Machine-learning estimates (not calculations):

Calculations on Ta(110)/SrO(001) with ML-r2SCAN+rVV10 with HSE06 band edges yield a Schottky barrier height for electrons of 0.60 eV.
Calculations on one silicon and one nitrogen atom with their lattice sites swapped in Zr₃SiN₂ (space group Immm, No. 71) (charge: 0) with ML-DFT (r2SCAN) yield a ΔE for site exchange of a nearby atom pair of 3.40 eV.